| Formula | Method | Remark | Result |
|---|---|---|---|
| amorphous Si73Mg27 oxide | ML-DFT (r2SCAN) | a learned potential made the glass | estimated bandgap with tail states 4.43 eV |
| amorphous Ge42Si9S28Sb21 | ML-r²SCAN+D3 | a learned potential made the glass | estimated bandgap without tail states 1.26 eV |
| amorphous Te$_{43}$Ge$_{37}$Sb$_{20}$ | ML-r²SCAN+D3 | a learned potential made the glass | estimated bandgap without tail states 0.94 eV |
| amorphous SiO$_{2}$–SrO–La$_{2}$O$_{3}$ (58.1 mol% SiO$_{2}$, 30.2 mol% SrO, 11.7 mol% La$_{2}$O$_{3}$) | ML-DFT (r2SCAN) | a learned potential made the glass | estimated bandgap with tail states 4.43 eV |
| amorphous Al44Si40Ta16 oxynitride with 33% N | ML-hybrid DFT (HSE06) | a learned potential made the glass | estimated bandgap with tail states 3.76 eV |
| amorphous Ga60Al30Sr10 oxide | ML-hybrid DFT (HSE06) | a learned potential made the glass | estimated bandgap with tail states 4.44 eV |
| amorphous SiO$_{2}$–Sc$_{2}$O$_{3}$–TiO$_{2}$ (62.5 mol% SiO$_{2}$, 25 mol% Sc$_{2}$O$_{3}$, 12.5 mol% TiO$_{2}$) | ML-DFT (r2SCAN) | a learned potential made the glass | estimated bandgap with tail states 3.41 eV |
| amorphous As26Sb13Si9Se52 | ML-r²SCAN+D3 | a learned potential made the glass | estimated bandgap without tail states 1.72 eV |
| amorphous Al$_{2}$O$_{3}$–MgO–Ta$_{2}$O$_{5}$ (61.3 mol% Al$_{2}$O$_{3}$, 31.9 mol% MgO, 6.7 mol% Ta$_{2}$O$_{5}$) | ML-DFT (r2SCAN) | a learned potential made the glass | estimated bandgap with tail states 4.04 eV |
| amorphous As89Sc11 oxynitride with 12% N | ML-DFT (r2SCAN) | a learned potential made the glass | estimated bandgap with tail states 2.86 eV |
| amorphous Se$_{56}$Ge$_{26}$Si$_{12}$S$_{6}$ | ML-hybrid DFT (HSE06) | a learned potential made the glass | estimated bandgap without tail states 2.35 eV |
| amorphous Mg$_{0.51}$Si$_{0.44}$Sc$_{0.05}$O$_{1.3}$N$_{0.11}$ | ML-DFT (r2SCAN) | a learned potential made the glass | estimated bandgap with tail states 3.71 eV |
| amorphous La$_{2}$O$_{3}$–SiO$_{2}$–Ta$_{2}$O$_{5}$ (39.4 mol% La$_{2}$O$_{3}$, 42.5 mol% SiO$_{2}$, 18.1 mol% Ta$_{2}$O$_{5}$) | ML-hybrid DFT (HSE06) | a learned potential made the glass | estimated bandgap with tail states 5.33 eV |
| amorphous Sb21Al17Ga29S33 | ML-r²SCAN+D3 | a learned potential made the glass | estimated bandgap without tail states 1.70 eV |
| amorphous S$_{55}$Ge$_{20}$Sb$_{13}$Se$_{12}$ | ML-hybrid DFT (HSE06) | a learned potential made the glass | estimated bandgap without tail states 2.77 eV |
| amorphous Al69Mg27Si4 oxide | ML-DFT (r2SCAN) | a learned potential made the glass | estimated bandgap with tail states 3.89 eV |
| amorphous Ge$_{57}$Se$_{43}$ | ML-r²SCAN+D3 | a learned potential made the glass | estimated bandgap without tail states 1.33 eV |
| amorphous Se10Si3S87 | ML-hybrid DFT (HSE06) | a learned potential made the glass | estimated bandgap without tail states 3.22 eV |
| amorphous Se$_{49}$Ga$_{31}$Te$_{12}$Si$_{8}$ | ML-hybrid DFT (HSE06) | a learned potential made the glass | estimated bandgap without tail states 2.30 eV |
| amorphous S6Ge3As4Te87 | ML-r²SCAN+D3 | a learned potential made the glass | estimated bandgap without tail states 0.87 eV |
| amorphous La$_{0.46}$Si$_{0.31}$Sr$_{0.16}$Sc$_{0.07}$O$_{0.91}$N$_{0.45}$ | ML-hybrid DFT (HSE06) | a learned potential made the glass | estimated bandgap with tail states 3.61 eV |
| amorphous Si$_{0.7}$Y$_{0.3}$ON$_{0.56}$ | ML-hybrid DFT (HSE06) | a learned potential made the glass | estimated bandgap with tail states 4.50 eV |
| amorphous Se$_{62}$As$_{32}$Sc$_{6}$ | ML-hybrid DFT (HSE06) | a learned potential made the glass | estimated bandgap without tail states 2.20 eV |
| amorphous Si89Y8Ta3 oxide | ML-hybrid DFT (HSE06) | a learned potential made the glass | estimated bandgap with tail states 5.99 eV |